ML estimates for possibly hypothetical materials

Crystal & Symmetry & System & Method & Remark & Result \\
\hline
sodium hafnium oxide Na$_2$HfO$_3$ & R$\bar{3}$, #148 & - & ML-r2SCAN+rVV10 and HSE06 & - & electronic part of the relative permittivity (ε$_{el}$) 3.16 \\
InP/Mg$_{0.3125}$Cd$_{0.6875}$S interface (substrate: GaAs(001)) & - & - & ML-HSE06 + SOC & this method failed a lab check & band offset VBM(InP) − VBM(Cd$_{0.6875}$Mg$_{0.3125}$S) 1.33 eV \\
BaPt(PO$_4$)$_2$ & P$\bar{3}$, #147 & - & ML-r2SCAN meta-GGA & - & bulk modulus K 63 GPa \\
Ni & P6$_3$/mmc, #194 & platinum dissolved at low concentration & ML-r2SCAN meta-GGA & - & solution enthalpy referenced to the pure solute element -0.14 eV \\
AuCu on InGaAs2(110) & - & - & ML-r2SCAN with HSE06 band edges & this method failed a lab check & n-type SBH 0.07 eV \\
Hf (0001) bonded to LaAlO$_3$ (10$\bar{1}$0) (rhombohedral perovskite structure) & - & - & ML-r2SCAN+rVV10 with HSE06 band edges & - & n-type SBH 1.23 eV \\
gold vanadium oxide AuV$_4$O$_9$ & Pc, #7 & - & ML-r2SCAN+U & - & estimated E$_{gap}$ 0.42 eV \\
Pd$_4$Se (100) on ZrSe$_2$ (0001) & - & - & ML-r2SCAN+rVV10 & this method failed a lab check & separation work 1.39 J/m^2 \\
Hf2GaSb3O11 & P21 & - & ML-r2SCAN meta-GGA & - & elastic shear modulus 71 GPa \\
Rb-Hf-Bi compound RbHf$_3$Bi$_5$ & P6/mmm, #191 & - & ML-r2SCAN+rVV10 & - & elastic shear modulus 14.3 GPa \\
strontium indium fluoride Sr$_2$InF$_7$ & P2$_1$/c, #14 & - & ML-r2SCAN meta-GGA & - & static k value 8.4 \\
Ga in Ag at 600 K & - & - & ML-r2SCAN meta-GGA & - & GB segregation free energy -0.19 eV \\